# Estimates from a network trained on simulations for possibly hypothetical materials (not simulated directly)

Calculations on LaCuO2(01-12) on Bi12SiO20(110) with ML-r2SCAN+rVV10 yield a minimum interfacial distance of 2.25 Å. Calculations on LiF(100) on AlNbO4(110) with ML-r2SCAN+rVV10 yield a minimum interfacial distance of 1.92 Å. With ML-r2SCAN+rVV10, we obtain for BiCuS2(100) on RuAl2(111), lattice match 2 a minimum interfacial distance of 2.26 Å. Calculations on AlF3(10-11) on rhombohedral GeTe(11-20) with ML-r2SCAN+rVV10 yield a minimum interfacial distance of 2.37 Å.